Estimates, from a fitted model

Columns: ML-estimated band-gap energy [electronvolts]; ML-estimated mean atomic volume [Å³/atom]
Rb2Gd2Tl2SiS7 | 2.8 27
La(AuSe2)3 | 1.0 25
Cu2GeSeS2 | 1.4 19.6
V0.88Ti0.12O2 | 0.9 11.2
Tm0.96Tb0.04Cu3Te3 | 0.27 23
CsSn0.55Ge0.45Br3 | 1.9 37
Cu2NiSnS4 | 1.2 19.2
Ga0.09Cu0.91O | 1.6 11.1
Y3Sc2Al2.95Eu0.05O12 | 5.9 11.6
NaLaO2 | 5.2 16.0
HfS1.5Te0.5 | 1.0 25
SrFeS2 | 0.9 22
KSbSi2S6 | 2.7 24
YTiO2.97Br0.03 | 1.4 11.6
Cu6PS5Br0.5Cl0.5 | 2.2 17.6
Cu0.75Ag0.2Ti0.06Ga0.94Te2 | 1.2 28
Mg0.5Cd0.5Te | 2.4 33
Ti0.97Zn0.03O2 | 3.2 10.8
Tl2Sn0.25Ir0.75Br6 | 1.6 31
ordered Cs0.5Rb0.5BrO3 | 5.4 19.3
Ba0.97Sr0.03Br2H12O6 | 5.5 11.9
As2Cu8O13 | 2.4 11.6
Ca3HfGe2O9 | 5.2 13.1
CaIr4In2Ge4 | 0.26 18.4